Neural-network predictions for known or invented materials.

[ML-r2SCAN+rVV10 with HSE06 band edges] F-43m SiGe(110) on Pmc21 AlInN2(010) [wurtzite (10-10)], fit 3: valence offset (film less substrate) = 1.91 eV
[ML-DD-RSH-CAM] CaSiO in R-3m, Si vacancy (remark: further charges may be stable): transition level above valence band (+1/0) = 0.44 eV
[ML-DFT (r2SCAN)] triclinic Y₁₁CrF₃₆ in P1: mean electron mass = 34 electron masses
[ML-r2SCAN+D4] Ag5Cl in P-3m1: shear modulus = 20.1 GPa